We used a machine-learned model to estimate what the named method would give for every value below; these are not calculations or measurements. Some random noise has been added.

The interstitial trapping energy for silicon containing an extra Zn atom between lattice sites attached to a vacancy decorated with two Ge on adjacent substitutional sites (remark: all defects neutral), according to estimated HSE06, is about 5.0 eV.
The table lists the estimated r2SCAN film-substrate work of separation (including relaxation, with the impurity remaining on the surface where it is more stable) for the Cd(0001)/FeSi-type RhSi(001) boundary decorated with 11.0 atoms of H per square nanometre (remark: not checked against measurements) as 0.5 J/m2.
As for the 1NN complex of Nb occupying one Ge site with substitutional P on the Ge site in SiGe (F-43m), the neutral binding energy (referenced to the two isolated neutral defects, positive if pairing is favoured) with estimated HSE06 comes out at 0.43 eV.
Estimated HSE06 predicts the association energy (energy released on pairing, with all species neutral) for an extra Ti atom between lattice sites in the first coordination shell of substitutional H on the P site in GaP to be about 2.5 eV.
[estimated r2SCAN] The interface segregation energy (referenced to the dopant inside the semiconductor, negative if the best interface site attracts it) for H at an interstitial site at the interface that SiGe(001) forms with V3Si (remark: an idealized interface) is -1.48 eV.
Entry for the interface between In(101) and baddeleyite-type ZrO2(111) containing F at a coverage of 0.56 ML (remark: not checked against measurements): estimated r2SCAN impurity-modified work of separation = 1.3 J/m2.
Note that the estimated r2SCAN+rVV10 relaxed film-substrate work of separation for the interface between Ag(111) and Fe2P-type Pd2Si(10-11) containing 4.7e14 S atoms per square centimetre (remark: this method has passed no lab check, and failed one on pairs that react) is 1.10 J/m².
The estimated HSE06 prediction for the defect-defect binding energy of Ge with Li on a host lattice site sitting right next to S at an interstitial site (remark: all defects neutral) is about 2.0 eV.
